Machine-learning estimates, not calculations

NdCd(100) (Pm3̄m) deposited on SrCuAs(101̄0) (P6₃/mmc) was studied in surrogate r2SCAN+rVV10 (remark: this method failed a lab check: work of separation), where its work of interfacial separation equals 1.53 J/m².
Within surrogate r2SCAN+rVV10, Mo(111) (Im3̄m) deposited on AlB₂(0001) (P6/mmm) is found to have a work of interfacial separation of 4.25 J/m².
Ni₂Si(100) (Pnma) deposited on TaB(010) (Cmcm) was studied in surrogate r2SCAN+rVV10, where its work of interfacial separation equals 5.53 J/m².
TaN(101̄0) (P6̄m2) deposited on TiW(110) (Fd3̄m) [bcc (110)] was studied in surrogate r2SCAN+rVV10, where its work of interfacial separation equals 4.07 J/m².
Hf₃AlN(001) (Cmcm) deposited on Dy(101̄1) (P6₃/mmc) was studied in surrogate r2SCAN+rVV10, where its work of interfacial separation equals 2.71 J/m².
Within surrogate r2SCAN+rVV10, ScNiSb(100) (F4̄3m) deposited on AgAlSe₂(101) (I4̄2d) is found to have a work of interfacial separation of 1.19 J/m².
InTe(100) (Fm3̄m) deposited on Ti₉Se₂(010) (Pbam) was studied in surrogate r2SCAN+rVV10, where its work of interfacial separation equals 1.42 J/m².
AlB₂(0001) (P6/mmm) deposited on Ca(111) (Fm3̄m) was studied in surrogate r2SCAN+rVV10, where its work of interfacial separation equals 2.67 J/m².